Machine-learning estimates, not calculations

surrogate r2SCAN+rVV10 gives the AlGaN$_{2}$ (010) (Pmc2$_{1}$) [wurtzite (10-10)]/SrZn$_{2}$P$_{2}$ (10-11) (P-3m1) interface a work of separation (WoS) of 0.99 J/m².
surrogate r2SCAN+rVV10 gives the Pt (100) (Fm-3m)/TaP (001) (I4$_{1}$md) interface a work of separation (WoS) of 6.06 J/m².
surrogate r2SCAN+rVV10 gives R-3m NaHoS2(10-14) on Pm-3m LaAlO3(110) a work of separation (WoS) of 0.94 J/m².
surrogate r2SCAN+rVV10 predicts that the Ti (10-11) (P6$_{3}$/mmc)/SrCaSn (100) (Pnma) interface (remark: this method failed a lab check: work of separation) has a work of separation (WoS) of 1.46 J/m².
surrogate r2SCAN+rVV10 gives the CuAu (110) (P4/mmm)/Gd$_{2}$BiO$_{2}$ (101) (I4/mmm) interface a work of separation (WoS) of 1.35 J/m².
surrogate r2SCAN+rVV10 gives the CrB$_{4}$ (101) (Pnnm)/La (100) (Fm-3m) interface a work of separation (WoS) of 3.59 J/m².
surrogate r2SCAN+rVV10 predicts that the Hf$_{3}$AlN (001) (Cmcm)/Pt$_{2}$Si (100) (I4/mmm) interface has a work of separation (WoS) of 3.7 J/m².
surrogate r2SCAN+rVV10 gives the SrMg (110) (Pm-3m)/TmAu (100) (Pm-3m) interface a work of separation (WoS) of 2.1 J/m².
surrogate r2SCAN+rVV10 predicts that Fm-3m Pb(111) on Fd-3m C(110) (remark: this method failed a lab check: work of separation) has a work of separation (WoS) of 2.3 J/m².
surrogate r2SCAN+rVV10 predicts that Hf (0001) on top of BeO (11−20) (wurtzite structure) (remark: this method failed a lab check: a work of adhesion's change between two substrates) has an interfacial cleavage energy of 1.22 J/m².
surrogate r2SCAN+rVV10 predicts that the TiB$_{2}$ (0001) (P6/mmm)/CoSn (10-10) (P6/mmm) interface has a work of separation (WoS) of 4.38 J/m².
surrogate r2SCAN+rVV10 predicts that In (101) on top of Li$_{2}$CO$_{3}$ (001) (zabuyelite structure) (remark: this method failed a lab check: a work of adhesion's change between two substrates) has an interfacial cleavage energy of 0.35 J/m².
surrogate r2SCAN+rVV10 predicts that the PrOBr (001) (P4/nmm)/BaTiO$_{3}$ (110) (P4mm) interface has a work of separation (WoS) of 0.57 J/m².
surrogate r2SCAN+rVV10 gives the Ge (100) (Fd-3m)/ScPtSb (100) (F-43m) interface a work of separation (WoS) of 1.65 J/m².
surrogate r2SCAN+rVV10 predicts that Pm-3n Nb3Sn(100) on Fd-3m ZrMo2(110) has a work of separation (WoS) of 4.18 J/m².
surrogate r2SCAN+rVV10 predicts that the Ba$_{2}$ZrO$_{4}$ (001) (I4/mmm)/PbSe (100) (Fm-3m) interface has a work of separation (WoS) of 0.9 J/m².
surrogate r2SCAN+rVV10 predicts that the ZrRu (110) (Pm-3m)/ThRh$_{3}$ (110) (Pm-3m) interface has a work of separation (WoS) of 4.43 J/m².
surrogate r2SCAN+rVV10 predicts that Cmcm YSi(010) on P-3m1 MgAl2C2(0001) (remark: this method failed a lab check: work of separation) has a work of separation (WoS) of 1.43 J/m².
surrogate r2SCAN+rVV10 gives Fddd TiSi2(010) on Pm-3m Ti3InN(100) a work of separation (WoS) of 3.25 J/m².
surrogate r2SCAN+rVV10 gives the Ru (10-10) (P6$_{3}$/mmc)/IrSi (101) (Pnma) interface a work of separation (WoS) of 4.61 J/m².
surrogate r2SCAN+rVV10 gives the Cu$_{2}$GeTe$_{3}$ (010) (Imm2)/Al (110) (Fm-3m) interface a work of separation (WoS) of 0.91 J/m².
surrogate r2SCAN+rVV10 predicts that Pm-3m ThRh3(110) on Pnnm RuSb2(101) (remark: this method failed a lab check: work of separation) has a work of separation (WoS) of 3.4 J/m².
surrogate r2SCAN+rVV10 gives P63/mmc Cd(0001) on P-6m2 WC(10-10) a work of separation (WoS) of 1.39 J/m².
surrogate r2SCAN+rVV10 predicts that the CoGe (110) (C2/m)/PtGe (001) (Pnma) interface has a work of separation (WoS) of 2.95 J/m².
surrogate r2SCAN+rVV10 predicts that the Cs (100) (Im-3m)/YPt$_{2}$ (100) (Fd-3m) interface has a work of separation (WoS) of 1.18 J/m².
surrogate r2SCAN+rVV10 gives the YGe$_{3}$ (001) (Cmcm)/Nd$_{2}$O$_{2}$Se (0001) (P-3m1) interface (remark: this method failed a lab check: work of separation) a work of separation (WoS) of 1.17 J/m².
surrogate r2SCAN+rVV10 gives Pm-3m SrZrO3(100) on Fm-3m LiF(100) a work of separation (WoS) of 1.06 J/m².
surrogate r2SCAN+rVV10 gives Cu(001) on YF3(111) (β-YF3 structure) (remark: this method failed a lab check: a work of adhesion's change between two substrates) an interfacial cleavage energy of 0.6 J/m².
surrogate r2SCAN+rVV10 predicts that the W (110) (Im-3m)/KrF$_{2}$ (101) (I4/mmm) interface (remark: this method failed a lab check: work of separation) has a work of separation (WoS) of 5 J/m².
surrogate r2SCAN+rVV10 predicts that Fm-3m Al(100) on Pmn21 Cu2HgSiS4(110) (remark: this method failed a lab check: work of separation) has a work of separation (WoS) of 0.88 J/m².
surrogate r2SCAN+rVV10 gives C2/m Hf2Te(001) on R-3m LiPb(10-11) a work of separation (WoS) of 1 J/m².
surrogate r2SCAN+rVV10 gives P6/mmm LaCu2(0001) on P63/mmc Li3As(10-10) (remark: this method failed a lab check: work of separation) a work of separation (WoS) of 1.27 J/m².